Machine-learning estimates, not calculations

Formula	Method	Remark	W_sep [J/m²]
TaSi2 (10-11) [P6422] deposited on Ta2C (10-10) [P-3m1]	ML-estimated r2SCAN+rVV10	-	5.21
P213 PtAl(100) on I222 Ag2BaSnS4(001)	ML-estimated r2SCAN+rVV10	this method failed a lab check: work of separation	1.2
TiSb2 (110) [I4/mcm] deposited on Li2O (111) [Fm-3m]	ML-estimated r2SCAN+rVV10	this method failed a lab check: work of separation	0.45
Cr (100) [Im-3m] deposited on LaCd (111) [Pm-3m]	ML-estimated r2SCAN+rVV10	-	1.96
Au (111)/Co2Si-structured Ni2Si (101) interface	ML-estimated r2SCAN+rVV10	this method has passed no lab check, and failed one on pairs that react	2.74
Ta2C (0001) [P-3m1] deposited on Zr2Se (010) [Pnnm]	ML-estimated r2SCAN+rVV10	-	3.64
Pt (100) [Fm-3m] deposited on ThRh3 (100) [Pm-3m]	ML-estimated r2SCAN+rVV10	-	4.63
YSi (111) [Cmcm] deposited on AlGaAs2 (001) [P-4m2] [zincblende (100)]	ML-estimated r2SCAN+rVV10	this method failed a lab check: work of separation	1.39
P63/mmc SrAgP(10-14) on P212121 As2O5(100)	ML-estimated r2SCAN+rVV10	-	2.45
TiIr3 (111) [Pm-3m] deposited on Ni3C (11-23) [R-3c]	ML-estimated r2SCAN+rVV10	-	4.8
PrCd (111) [Pm-3m] deposited on Rb2PtC2 (11-20) [P-3m1]	ML-estimated r2SCAN+rVV10	this method failed a lab check: work of separation	1.14
Cu3VS4 (110) [P-43m] deposited on NdAlO3 (10-14) [R-3c]	ML-estimated r2SCAN+rVV10	-	0.97
I4/m Nb4N5(001) on Pm-3m PaIr3(111)	ML-estimated r2SCAN+rVV10	-	2.74
TiSb2 (110) [I4/mcm] deposited on TiN (100) [Fm-3m]	ML-estimated r2SCAN+rVV10	-	1.18
P63/mmc Zn(0001) on Fm-3m TaC(100)	ML-estimated r2SCAN+rVV10	-	1.47
Ta5B6 (010) [Cmmm] deposited on MgTe2 (100) [Pa-3]	ML-estimated r2SCAN+rVV10	this method failed a lab check: work of separation	1.34
TiAl (101)/FeB-structured HfSi (210) interface	ML-estimated r2SCAN+rVV10	this method has passed no lab check, and failed one on pairs that react	3.04
SrCaSn (100) [Pnma] deposited on InGaSb2 (100) [P-4m2] [zincblende (110)]	ML-estimated r2SCAN+rVV10	-	0.99
Tc (10-10) [P63/mmc] deposited on CaAg (010) [Cmcm]	ML-estimated r2SCAN+rVV10	-	2.32
AuSn (0001) [P63/mmc] deposited on TiB2 (10-11) [P6/mmm]	ML-estimated r2SCAN+rVV10	-	2.37
Cu (111)/TiAl-terminated antiperovskite-structured Ti3AlC (111) interface	ML-estimated r2SCAN+rVV10	this method has passed no lab check, and failed one on pairs that react	3.69
Fddd TiGe2(111) on Fm-3m YP(100)	ML-estimated r2SCAN+rVV10	-	0.95
LaYO3 (001) [Pnma] deposited on MgRh2O4 (110) [Fd-3m]	ML-estimated r2SCAN+rVV10	-	2.86
Cu2HgSiTe4 (001) [I-42m] deposited on KCl (100) [Fm-3m]	ML-estimated r2SCAN+rVV10	-	0.27
R-3m NaScO2(10-14) on Fm-3m NaCl(110)	ML-estimated r2SCAN+rVV10	-	0.44
P63/mcm Hf5Ge3(10-10) on Pnma CsPbBr3(010)	ML-estimated r2SCAN+rVV10	this method failed a lab check: work of separation	1.81
BaAgP (10-10) [P63/mmc] deposited on CaTe (100) [Fm-3m]	ML-estimated r2SCAN+rVV10	-	0.73
I4/mmm ZrH2(101) on Cmcm CaAg(001)	ML-estimated r2SCAN+rVV10	-	1.36
Ti2GaN (10-10) [P63/mmc] deposited on TiO2 (110) [P42/mnm]	ML-estimated r2SCAN+rVV10	this method failed a lab check: work of separation	1.81
Ir (001)/tungsten carbide-structured MoC (10−10) interface	ML-estimated r2SCAN+rVV10	this method has passed no lab check, and failed one on pairs that react	5.35
YSi (010) [Cmcm] deposited on Ni3B (010) [Pnma]	ML-estimated r2SCAN+rVV10	-	4.15
Au (110) [Fm-3m] deposited on Ti (0001) [P63/mmc]	ML-estimated r2SCAN+rVV10	-	4.12